Estimates, from a fitted model

ML-estimated band gap [electronvolts]
ZrW0.6Mo1.4O8: 3.3
Bi1 K1 Te2: 0.58
C1 Ga4 O4: 3.9
Fe4 Nb2 S9: 0.69
Cs0.2Na0.8Tb2Ag3Se5 (Cmcm): 1.7
N0.8Si1.2: 2.3
CsAg2SbO4: 2.3
F4 H2 S3 Te2: 2.8
InHg4As3.61Br2.39: 1.6
Cs2ZnSnS4: 3.1
CeTmS2.92Se0.08: 1.3
Cs1 Cu1 Se3 Y1: 1.5
Ce1 Er1 O3: 2.9
Mg0.95Mn0.05GeN2: 3.6
KTbCdSe3: 2.4
Al(BrO3)3: 5.3
Ca0.03Sr0.97O: 5.7
Cs2Sn0.94In0.06Br5.97: 2.8
Ag1 Hg2 In1 S4: 1.1
Bi2 Co1 O6: 1.0
In2FeS3.95Se0.05: 1.4
Fe2O2.75S0.25: 1.6
Ce3Si2S7.94O0.06Br: 2.7
Si0.9Ge0.1Te2: 1.1